# Estimates from a network trained on simulations for real and hypothetical materials (not calculations)

ML-r²SCAN+rVV10 gives Sn0.53Ga0.24Ge0.23O1.88 glass (remark: a learned potential made the glass) an elastic modulus of 114 GPa.
ML-r²SCAN gives monoclinic Sr3Fe2Si4 [C2/m, No. 12] an estimated band-gap energy of 0.00 eV.
ML-r²SCAN+rVV10 predicts that the (001) surface plane of monoclinic HfSe2Te [P2_1/m, No. 11] has an E_vac − E_VBM of 5.25 eV.
ML-r²SCAN+rVV10 with HSE06 band edges predicts that rhombohedral Bi2Se3(0001) deposited on RaTiO3(110) (P4mm) has an Ev(Bi2Se3) - Ev(RaTiO3) of 0.99 eV.
ML-r²SCAN predicts that the (0001) surface plane of rhombohedral Pd2ZnIn4 [R-3m, No. 166] has a workfunction of 3.98 eV.
ML-r²SCAN+U gives Ba2TaTi4Co9O30 [P21/c] an effective mass (holes) of 8.9 mₑ.
ML-r²SCAN+rVV10 with HSE06 band edges predicts that V(110) bonded to antifluorite-type Li2O(111) has an electron barrier height of 3.84 eV.
ML-HSE06+SOC predicts that the junction between HgO and AlxGa1−xN (x = 0.5) on GaN(0001) (remark: this method failed a lab check) has an Ec(Al0.5Ga0.5N) - Ec(HgO) of 1.68 eV.
ML-r²SCAN gives orthorhombic GaMn14Si [Amm2, No. 38] a plasma frequency of 2.31 eV.
ML-DD-r²SCANH with spin-orbit coupling gives Ag2BePbO4 [I-4] an estimated band-gap energy of 0.94 eV.
ML-r²SCAN with HSE06 band edges gives a NbH2/Si(111) stack (remark: this method failed a lab check) an electron barrier height of 0.37 eV.
ML-r²SCAN+rVV10 predicts that Pd(111) bonded to MnP-type NiGe(111) (remark: this method failed a lab check) has a W_sep of 3.35 J/m^2.
ML-r²SCAN+rVV10 with HSE06 band edges predicts that Ta(110) bonded to TiO2-terminated cubic perovskite-type BaTiO3(001) has an electron barrier height of -0.04 eV.
ML-HSE06+SOC gives the junction between In0.1875Al0.6875Ga0.125As0.5Sb0.5 and InP on GaSb(110) (remark: this method failed a lab check) an Ec(InP) - Ec(In0.1875Al0.6875Ga0.125As0.5Sb0.5) of -0.77 eV.
ML-r²SCAN gives trigonal CaHfF6 [P-31c, No. 163] a conduction-band effective mass of 1.77 mₑ.
ML-HSE gives Cs2VAs2 [Ibam] an electronic contribution to the dielectric constant of 7.47.
ML-r²SCAN predicts that orthorhombic ScAuGe [Pnma, No. 62] has a plasma frequency of 1.12 eV.
ML-r²SCAN+rVV10 predicts that the (501) surface plane of monoclinic Zn3P2S8 [C2, No. 5] has a surface energy of 0.43 J/m^2.
ML-r²SCAN gives the (221) surface plane of cubic Mo3Pd2V [P4_132, No. 213] a surface energy of 2.58 J/m^2.
ML-r²SCAN+rVV10 predicts that Os(0001) bonded to Ta-terminated aluminium diboride-type TaB2(0001) (remark: this method failed a lab check) has a W_sep of 6.41 J/m^2.
ML-r²SCAN gives a neutral Zn vacancy in ZnZrO3 [R-3] (Zn-rich) a formation energy E_f of 6.57 eV.
ML-r²SCAN gives a Sr3V gate electrode on HfO2 (remark: a learned potential made the glass) a rigid work of separation of 2.76 J/m^2.
ML-r²SCAN+rVV10 with HSE06 band edges gives rhombohedral Fe2O3(0001) contacted by hexagonal NiAs(10-11) (remark: this method failed a lab check) an electron barrier height of 1.35 eV.
ML-r²SCAN predicts that amorphous Co77Nb10Hf13 (remark: a learned potential made the glass) has an energy of formation of 0.00 eV atom⁻¹.